These calculated values have been blurred a little, so none is exact

When Be on Ga's site next to Zn on Ga's site in beta-Ga2O3 is calculated with approximate HSE06 (remark: the host may rearrange around Be_Ga–Zn_Ga(+1)), the fixed-charge binding energy (q = +1) is 0.58 eV. When the 1NN complex of one Hf atom in place of a host Al atom with a single Zn atom replacing Al in alpha-Al2O3 is calculated with approximate HSE06, the pair binding energy at total charge +1 is 0.24 eV. When F on O's site next to N on O's site in cubic Y2O3 is calculated with approximate HSE06 (remark: F_O–N_O(+5) may not be converged), the pair binding energy at total charge +5 is -0.92 eV. We ran approximate HSE06 on a nearest-neighbor pair of a missing gallium atom and tin at an indium site in crystalline InGaZnO4, with Ga and Zn ordered in rows (remark: the host may rearrange around Sn_In–v_Ga(+1)) and found that its ε(+1/-1) − E_V is 0.95 eV.